Machine-learning estimates, not calculations

ML-predicted HSE06 predicts that Li$_{Mo}$-Li$_{Mo}$ in 2H-MoS$_2$ [P6$_3$/mmc] has a binding energy E$_b$ for (Li$_{Mo}$–Li$_{Mo}$)$^{0}$ from Li$_{Mo}^{0}$ + Li$_{Mo}^{0}$ (> 0 is attractive) of 1.79 eV.
ML-HSE06 gives C$_{O}$-Ba$_{Hf}$ in ferroelectric orthorhombic HfO$_2$ a binding energy E$_b$ for (Ba$_{Hf}$–C$_{O}$)$^{-1}$ from Ba$_{Hf}^{-2}$ + C$_{O}^{+1}$ (> 0 is attractive) of 1.5 eV.
surrogate HSE06 predicts that N$_{O}$-Ba$_{Hf}$ in ordered Hf$_{0.5}$Zr$_{0.5}$O$_2$ [Pc] (an ordered alloy) has a binding energy E$_b$ for Fermi level at the host's own trapped hole's level (> 0 is attractive) of 0.23 eV.
ML-HSE06 predicts that Ga$_{Sn}$-Be$_{Sn}$ in cassiterite (SnO$_2$) has a binding energy E$_b$ for (Be$_{Sn}$–Ga$_{Sn}$)$^{+1}$ from Be$_{Sn}^{+1}$ + Ga$_{Sn}^{0}$ (> 0 is attractive) of 1.08 eV.
ML-HSE06 predicts that Cl$_{C}$-Ca$_{C}$ in 4H-SiC has a binding energy E$_b$ for E$_F$ at the VBM (> 0 is attractive) of -1.26 eV.
estimated HSE06 gives O$_{i}$-V$_{Ge}$ in α-quartz GeO$_2$ [P3$_1$21] a binding energy E$_b$ for (V$_{Ge}$–O$_{i}$)$^{-3}$ from V$_{Ge}^{-2}$ + O$_{i}^{-1}$ (> 0 is attractive) of 1.06 eV.
estimated HSE06 predicts that Li$_{i}$-Y$_{Al}$ in corundum (Al$_2$O$_3$) has a binding energy E$_b$ for E$_F$ at the CBM (> 0 is attractive) of 0.96 eV.
estimated HSE06 gives Be$_{i}$-Fe$_{Mg}$ in periclase (MgO) a binding energy E$_b$ for E$_F$ at the CBM (> 0 is attractive) of 1.09 eV.
estimated HSE06 predicts that Zr$_{Ga}$-Ge$_{Ga}$ in wurtzite GaN has a binding energy E$_b$ for neutral pair from neutral constituents (> 0 is attractive) of -0.38 eV.
surrogate HSE06 gives C$_{i}$-La$_{Ga}$ in zincblende GaAs [F-43m] a binding energy E$_b$ for (La$_{Ga}$–C$_{i}$)$^{+2}$ from La$_{Ga}^{0}$ + C$_{i}^{+2}$ (> 0 is attractive) of 0.46 eV.
surrogate HSE06 gives V$_{B}$-O$_{As}$ in cubic BAs a binding energy E$_b$ for (O$_{As}$–V$_{B}$)$^{0}$ from O$_{As}^{0}$ + V$_{B}^{0}$ (> 0 is attractive) of 2.2 eV.
ML-predicted HSE06 gives Zn on Sc's site next to a vacancy of O in cubic Sc2O3 [Ia-3] a binding energy E$_b$ for (Zn$_{Sc}$–V$_{O}$)$^{+2}$ from Zn$_{Sc}^{0}$ + V$_{O}^{+2}$ (> 0 is attractive) of 0.94 eV.
estimated HSE06 gives Ta$_{La}$-Cd$_{La}$ in rhombohedral AlLaO$_3$ [R-3c] a binding energy E$_b$ for neutral pair from neutral constituents (> 0 is attractive) of 4.28 eV.
ML-estimated HSE06 gives B on In's site next to Zn on In's site in bixbyite In2O3 [Ia-3] a binding energy E$_b$ for neutral pair from neutral constituents (> 0 is attractive) of 0.54 eV.
ML-predicted HSE06 predicts that F$_{i}$-Cu$_{i}$ in h-BN [P6$_3$/mmc] has a binding energy E$_b$ for (Cu$_{i}$–F$_{i}$)$^{-2}$ from Cu$_{i}^{-1}$ + F$_{i}^{-1}$ (> 0 is attractive) of -0.13 eV.
estimated HSE06 predicts that Fe on Al's site next to Ti on Al's site in wurtzite AlN [P63mc] has a binding energy E$_b$ for neutral pair from neutral constituents (> 0 is attractive) of 1.01 eV.